ML-DFT (r2SCAN) gives amorphous Fe73P17Co10 (remark: a learned potential made the glass) a ΔEf of -0.08 eV per atom.
ML-r2SCAN+rVV10 predicts that amorphous Cu57Si37P6 oxide (remark: a learned potential made the glass) has a ΔEf of -2.13 eV per atom.
ML-DFT (r2SCAN) predicts that a-Co–Ta–Zr–Fe (60 at.% Co, 23 at.% Ta, 9 at.% Zr and 8 at.% Fe) (remark: a learned potential made the glass) has a ΔEf of 0.01 eV per atom.
ML-DFT (r2SCAN) gives a-Ni–Y–Ge (73 at.% Ni, 5 at.% Y and 22 at.% Ge) (remark: a learned potential made the glass) a ΔEf of -0.22 eV per atom.
ML-r2SCAN+rVV10 predicts that non-crystalline La0.36Sr0.34Si0.3Ox (remark: a learned potential made the glass) has a ΔEf of -3.42 eV per atom.
ML-r2SCAN+rVV10 predicts that amorphous Ca47Zr44Si9 oxide (remark: a learned potential made the glass) has a ΔEf of -3.45 eV per atom.
ML-r2SCAN+rVV10 gives non-crystalline Si-O-N (N/(N+O) = 0.69) (remark: a learned potential made the glass) a ΔEf of -1.55 eV per atom.
ML-r2SCAN+rVV10 predicts that amorphous Ti62Al38 oxide (remark: a learned potential made the glass) has a ΔEf of -3.27 eV per atom.
ML-r2SCAN+rVV10 gives amorphous La55Si36Zr9 oxynitride with 19% N (remark: a learned potential made the glass) a ΔEf of -3.13 eV per atom.
ML-r2SCAN+rVV10 gives amorphous Ge18Sb6Se48Te28 (remark: a learned potential made the glass) a ΔEf of -0.09 eV per atom.
ML-r2SCAN+rVV10 gives amorphous Si70Ta30 oxide (remark: a learned potential made the glass) a ΔEf of -2.98 eV per atom.
ML-r2SCAN+rVV10 gives amorphous Hf63Sr21Ga16 oxide (remark: a learned potential made the glass) a ΔEf of -3.43 eV per atom.
ML-r2SCAN+rVV10 predicts that non-crystalline GeHfSiOx (Ge:Hf:Si = 65:28:7) (remark: a learned potential made the glass) has a ΔEf of -2.33 eV per atom.
ML-DFT (r2SCAN) gives a-W–Ge–Si (72 at.% W, 3 at.% Ge and 25 at.% Si) (remark: a learned potential made the glass) a ΔEf of 0.21 eV per atom.
ML-r2SCAN+rVV10 predicts that non-crystalline Ge–Sb–Te–Se (37 at.% Ge, 6 at.% Sb, 35 at.% Te and 22 at.% Se) (remark: a learned potential made the glass) has a ΔEf of -0.02 eV per atom.
ML-r2SCAN+rVV10 gives non-crystalline Ge0.65Te0.19Ti0.12Nb0.04Ox (remark: a learned potential made the glass) a ΔEf of -1.82 eV per atom.
ML-r2SCAN+rVV10 gives non-crystalline Sn0.67Ta0.33Ox (remark: a learned potential made the glass) a ΔEf of -2.19 eV per atom.
ML-r2SCAN+rVV10 gives non-crystalline Zr0.45Hf0.25Al0.17Y0.13Ox (remark: a learned potential made the glass) a ΔEf of -3.65 eV per atom.
ML-r2SCAN+rVV10 gives amorphous Ge27Sn38In35 (remark: a learned potential made the glass) a ΔEf of 0.13 eV per atom.
ML-r2SCAN+rVV10 predicts that amorphous Ta73Lu27 oxide (remark: a learned potential made the glass) has a ΔEf of -3.23 eV per atom.
ML-r2SCAN+rVV10 predicts that amorphous B92H8 at 2.637 g/cm³ (remark: a learned potential made the glass) has a ΔEf of 0.26 eV per atom.
ML-r2SCAN+rVV10 gives non-crystalline Al–Se–S (11 at.% Al, 70 at.% Se and 19 at.% S) (remark: a learned potential made the glass) a ΔEf of -0.13 eV per atom.
ML-r2SCAN+rVV10 gives non-crystalline Pt–C–N–H (56 at.% Pt, 15 at.% C, 10 at.% N and 19 at.% H, density 2.254 g/cm³) (remark: a learned potential made the glass) a ΔEf of 0.05 eV per atom.
ML-r2SCAN+rVV10 predicts that amorphous Sr22S78 (remark: a learned potential made the glass) has a ΔEf of -0.78 eV per atom.
ML-r2SCAN+rVV10 predicts that amorphous As60S40 (remark: a learned potential made the glass) has a ΔEf of 0.01 eV per atom.
ML-r2SCAN+rVV10 predicts that non-crystalline Al–Ti–N (52 at.% Al, 4 at.% Ti and 44 at.% N, density 3.236 g/cm³) (remark: a learned potential made the glass) has a ΔEf of -1.29 eV per atom.
ML-r2SCAN+rVV10 gives non-crystalline Si-La-B-O-N (cation ratio Si:La:B = 60:24:16, N/(N+O) = 0.85) (remark: a learned potential made the glass) a ΔEf of -1.52 eV per atom.
ML-DFT (r2SCAN) gives non-crystalline Ni–Ca–B (33 at.% Ni, 18 at.% Ca and 49 at.% B) (remark: a learned potential made the glass) a ΔEf of -0.16 eV per atom.
ML-r2SCAN+rVV10 predicts that amorphous C43H45Cu12 at 1.723 g/cm³ (remark: a learned potential made the glass) has a ΔEf of 0.12 eV per atom.
ML-r2SCAN+rVV10 predicts that non-crystalline B:H (29 at.% H, density 2.136 g/cm³) (remark: a learned potential made the glass) has a ΔEf of 0.15 eV per atom.
ML-r2SCAN+rVV10 predicts that non-crystalline Zr–Te–Se (15 at.% Zr, 76 at.% Te and 9 at.% Se) (remark: a learned potential made the glass) has a ΔEf of -0.19 eV per atom.
ML-r2SCAN+rVV10 predicts that non-crystalline Hf-Zr-Y-O-N (cation ratio Hf:Zr:Y = 71:20:9, N/(N+O) = 0.48) (remark: a learned potential made the glass) has a ΔEf of -2.74 eV per atom.